Within ML-r²SCAN, BaHfN₂ in #129 is found to have an elastic stiffness constant C33 of 169 GPa. CaYSiPPd₆ in #38 was studied in ML-r²SCAN, where its transverse contraction ratio equals 0.35. Within ML-r²SCAN, Nb₄GeSb₇ in #6 is found to have an electronic density of states N(EF) with SO coupling of 0.32 per eV per atom. K₆BaCl₈ in #225 was studied in ML-r²SCAN, where its r²SCAN bandgap excluding SOC equals 5.9 eV. the tetragonal Zr₂Ni(101)/bcc V(110) interface was studied in ML-r²SCAN+rVV10, where its work function difference (Zr₂Ni minus V) equals -1.4 eV. TmMg₁₀ZnNi₂Pt₈ in #10 was studied in ML-r²SCAN, where its density of states at the Fermi energy equals 0.30 per eV per atom. Zr₂Ti₄Si₃Ag₆S₂₁ in #36 was studied in ML-r²SCAN, where its R (below Eg) equals 0.23. CaFe3Co5SiB4 in Pmm2 was studied in ML-r²SCAN, where its smallest intraband plasma frequency equals 1.8 eV.